## trigonal GeSi$_{8}$C$_{9}$ in P3m1
ML-DD-r2SCANH with spin-orbit coupling results
predicted band gap: 2.96 eV

## Sc7Al2In7Sb8As8 in P-1
ML-HSE06 results
predicted band gap: 0.29 eV

## orthorhombic Bi$_{5}$RbTe$_{8}$ in Cmc2$_{1}$
ML-HSE06 results
predicted band gap: 0.92 eV

## tetragonal BaLi$_{2}$Sb$_{2}$ in I4/mmm
ML-HSE06 results
predicted band gap: 0.00 eV

## monoclinic calcium titanate in C2/c
ML-HSE06 results
predicted band gap: 5.24 eV

## CsAuRuS4 in P42/mnm
ML-HSE06 results
predicted band gap: 1.46 eV

## cubic Fr$_{2}$MgFeC$_{6}$N$_{6}$ in Fm$\bar{3}$m
ML-HSE06 results
predicted band gap: 5.93 eV

## hexagonal yttrium indium oxide in P6$_{3}$/mmc
ML-HSE06 results
predicted band gap: 3.63 eV

## cubic Cu$_{3}$Ho$_{3}$Sr$_{9}$Sb$_{4}$As$_{6}$ in I$\bar{4}$3d
ML-HSE06 results
remark: 4f levels left out
predicted band gap: 0.90 eV

## cubic Mo$_{3}$Li$_{3}$Na$_{4}$O$_{12}$F in P$\bar{4}$3n
ML-HSE06 results
predicted band gap: 6.29 eV

## rhombohedral SrHClF$_{2}$ in R3m
ML-DD-RSH-CAM with spin-orbit coupling results
predicted band gap: 9.93 eV

## orthorhombic C$_{5}$Li$_{6}$N$_{2}$O$_{2}$ in Ibam
ML-HSE06 results
predicted band gap: 3.85 eV

## monoclinic SnNa$_{8}$P$_{4}$ in Cm
ML-HSE06 results
predicted band gap: 1.14 eV

## In15CoN16 in P-42m
ML-HSE06 results
predicted band gap: 0.51 eV

## rhombohedral MgSiBr$_{6}$ in R$\bar{3}$
ML-HSE06 results
predicted band gap: 3.56 eV

## Ca2ZnS3 in P3m1
ML-HSE06 results
predicted band gap: 2.88 eV

## triclinic C$_{34}$H$_{22}$N$_{6}$O$_{14}$Zn$_{4}$ in P$\bar{1}$
ML-HSE06 results
predicted band gap: 3.98 eV

## alpha-terbium(III) sulfide
ML-HSE06 results
remark: 4f levels left out
predicted band gap: 1.22 eV

## Sr4Al2O6(O2) in P1
ML-HSE06 results
predicted band gap: 4.37 eV

## triclinic Sr$_{6}$YAlB$_{6}$O$_{18}$ in P$\bar{1}$
ML-PBE0 results
predicted band gap: 7.33 eV

## triclinic NbTaMg$_{4}$O$_{9}$ in P$\bar{1}$
ML-HSE06 results
predicted band gap: 4.97 eV

## K4Ta2S11 in P-1
ML-HSE06 results
predicted band gap: 2.68 eV

## monoclinic C$_{11}$H$_{15}$N$_{3}$O$_{6}$S in P2$_{1}$
ML-HSE06 results
predicted band gap: 4.42 eV

## orthorhombic TaRb$_{2}$CsTe$_{4}$ in Pnma
ML-DD-RSH-CAM with spin-orbit coupling results
predicted band gap: 2.77 eV

## rhombohedral lithium metavanadate in R$\bar{3}$
ML-HSEsol results
predicted band gap: 4.07 eV

## RaYB3O7 in C2/c
ML-HSE06 results
predicted band gap: 6.56 eV

## BiNiO2Br in Cm
ML-HSE06 results
predicted band gap: 3.21 eV

## monoclinic Co$_{2}$Mg$_{3}$O$_{7}$ in P2/c
ML-HSE06 results
predicted band gap: 2.18 eV

## monoclinic Zr$_{3}$Ca$_{2}$Se$_{10}$ in C2/m
ML-HSE06 results
predicted band gap: 1.02 eV

## monoclinic WBaS$_{4}$ in C2/m
ML-HSE06 results
predicted band gap: 2.42 eV

## triclinic C$_{16}$H$_{40}$As$_{2}$P$_{2}$Se$_{6}$ in P$\bar{1}$
ML-HSE06 results
predicted band gap: 3.28 eV

## trigonal CrTlTeO$_{6}$ in P$\bar{3}$1c
ML-HSE06 results
predicted band gap: 1.53 eV